Surrogate-model predictions

crystal, theory, remark, work per unit area to separate the interface into two free surfaces [J/m^2]
lead(100)/gold(111), ML-r²SCAN+rVV10, -, 1.61
Pm-3m CoAl(110) on P-43m Cu3NbSe4(110), ML-r²SCAN+rVV10, this method failed a lab check: work of separation, 1.38